Surrogate-model predictions

cubic SrPd2(111)/orthorhombic LaGaO3(110) interface by surrogate r2SCAN+rVV10 (remark: this method failed a lab check: work of separation) → work of separation 1.68 J/m2
tetragonal TaAs(001)/cubic SrF2(111) interface by surrogate r2SCAN+rVV10 (remark: this method failed a lab check: work of separation) → work of separation 0.38 J/m2
cubic TiPtGe(100)/defect chalcopyrite ZnIn2Se4(100) interface by surrogate r2SCAN+rVV10 → work of separation 1.57 J/m2
cubic Co2MnSi(111)/C15 NdMg2(111) interface by surrogate r2SCAN+rVV10 → work of separation 3.2 J/m2
Os(0001) on SiO2(0001) (quartz structure) by surrogate r2SCAN+rVV10 (remark: this method failed a lab check: a work of adhesion's change between two substrates) → work of separation 0.39 J/m2
Os(0001) on top of rutile-type IrO2(101) by surrogate r2SCAN+rVV10 (remark: this method has passed no lab check, and failed one on pairs that react) → work of separation 3.39 J/m2
Fm-3m Cu(111) on Pnnm Zr2Se(010) by surrogate r2SCAN+rVV10 → work of separation 2.77 J/m2
L10 NbIr(110)/cubic ScPdSb(100) interface by surrogate r2SCAN+rVV10 (remark: this method failed a lab check: work of separation) → work of separation 2.91 J/m2
hexagonal Be(10-10)/trigonal Hf2N2S(01-11) interface by surrogate r2SCAN+rVV10 (remark: this method failed a lab check: work of separation) → work of separation 1.48 J/m2
AuCu3-type TmIn3(111)/hexagonal V2AlC(10-10) interface by surrogate r2SCAN+rVV10 → work of separation 1.86 J/m2
cubic HfB12(110)/cubic C(110) interface by surrogate r2SCAN+rVV10 (remark: this method failed a lab check: work of separation) → work of separation 5.43 J/m2
P4/mmm Ba2Nb5O9(001) on F-43m LiAlSi(100) by surrogate r2SCAN+rVV10 (remark: this method failed a lab check: work of separation) → work of separation 1.84 J/m2
CuPd(110) on top of wurtzite-type AlN(11−20) by surrogate r2SCAN+rVV10 (remark: this method failed its lab check) → work of separation 2.2 J/m2
P-3m1 NiTe2(0001) on R-3m KErTe2(10-11) by surrogate r2SCAN+rVV10 (remark: this method failed a lab check: work of separation) → work of separation 0.28 J/m2
Ca(111) on MoO3(100) (molybdite structure) by surrogate r2SCAN+rVV10 (remark: this method failed a lab check: a work of adhesion's change between two substrates) → work of separation 4.07 J/m2
B2 ErMg(111)/rock-salt NaI(110) interface by surrogate r2SCAN+rVV10 (remark: this method failed a lab check: work of separation) → work of separation 0.66 J/m2
cubic TaC(100)/monoclinic NbAs2(001) interface by surrogate r2SCAN+rVV10 → work of separation 2.79 J/m2
F-43m CdSe(110) on Pnnm RuSb2(010) by surrogate r2SCAN+rVV10 → work of separation 0.95 J/m2
tetragonal TaP(103)/delafossite PtCoO2(01-12) interface by surrogate r2SCAN+rVV10 → work of separation 1.9 J/m2
hexagonal Ti(10-10)/rhombohedral MoB2(10-11) interface by surrogate r2SCAN+rVV10 → work of separation 6.12 J/m2
tetragonal Ta2Ni(211)/cubic Rb2Se(111) interface by surrogate r2SCAN+rVV10 (remark: this method failed a lab check: work of separation) → work of separation 0.8 J/m2
β-Mo2N(001)/cubic BaO(100) interface by surrogate r2SCAN+rVV10 (remark: this method failed a lab check: work of separation) → work of separation 1.08 J/m2
cubic TiIr3(100)/β-BaCu4S3(010) interface by surrogate r2SCAN+rVV10 (remark: this method failed a lab check: work of separation) → work of separation 2.25 J/m2
tetragonal MoSi2(101)/rhombohedral NiS(11-20) interface by surrogate r2SCAN+rVV10 → work of separation 2.26 J/m2